{"compound": "(0001) rhombohedral ScAuZn3 surface", "space_group": "R-3", "method": "an ML model of the study of adsorption in HSE06 (starting from r2SCAN+rVV10's structures)", "HSE06 ΔE_ads(S) [eV]": -1.36}
{"compound": "monoclinic CuScTiO4", "space_group": "C2/m", "method": "ML-r2SCAN+U", "ΔH_f [eV per atom]": -2.89}
{"compound": "hexagonal WTe2", "space_group": "P-6m2", "system": "Va_W", "method": "ML-r2SCAN+rVV10 with HSE06 band edges", "remark": "further charges may be stable", "(0/-) acceptor level above the valence band [eV]": 0.71}
{"compound": "Si2Nb4O9", "space_group": "P2/c", "method": "ML-r2SCAN+U", "remark": "without LO-TO splitting", "highest phonon wavenumber at q = 0 (without LO–TO splitting) [1/cm]": 941}
{"compound": "(140) orthorhombic Ba2BAsF2 surface", "space_group": "Pmc21", "method": "ML-r2SCAN+rVV10", "specific surface energy [J m-2]": 0.56}
{"compound": "MgCo3Ge3Pt6", "space_group": "R3m", "system": "(11-20) surface", "method": "ML-r²SCAN", "work function φ [eV]": 4.68}
{"compound": "NiSi2(111)/WSSe monolayer (S side down) contact", "method": "ML-r2SCAN+rVV10 with HSE06 band edges", "remark": "this method failed a lab check", "Schottky barrier to the conduction band [eV]": 0.54}
{"compound": "hexagonal Ti2PoO6", "space_group": "P6322", "method": "ML-HSE06, on the structure from r2SCAN", "optical permittivity ε_opt": 6.35}
{"compound": "non-crystalline Ta18.5Mg14.9Al2.1O64.4", "method": "ML-HSE", "remark": "a learned potential made the glass", "estimated electronic band gap taking tail states into account [eV]": 4.93}
{"compound": "orthorhombic Ba2YAs2", "space_group": "Ibam", "method": "ML-HSE", "estimated band gap [eV]": 0.00}
{"compound": "BiCuOTe", "space_group": "P4/nmm", "method": "ML-HSE", "estimated band gap [eV]": 0.41}
{"compound": "amorphous Sb66C34 at 2.564 g/cm³", "method": "ML-r²SCAN", "remark": "a learned potential made the glass", "total dielectric constant (electronic + ionic)": 23.6}
{"compound": "rhombohedral LiHoTe2", "space_group": "R-3m", "method": "ML-r²SCAN", "ε(0)": 20.5}
{"compound": "(001) triclinic AgGa7Hf8O28 surface", "space_group": "P1", "method": "ML-r²SCAN", "specific surface energy [J m-2]": 1.24}
{"compound": "tetragonal GaRuSe2", "space_group": "P-4m2", "method": "ML-r2SCAN+rVV10", "bulk modulus B [GPa]": 58}
{"compound": "Ga2TeS4", "space_group": "I4/m", "system": "Sb on S's site, in the growth that favours it most", "method": "ML-r2SCAN+rVV10 with HSE06 band edges", "remark": "further charges may be stable", "defect formation energy E^f for a mid-gap Fermi level [eV]": 1.89}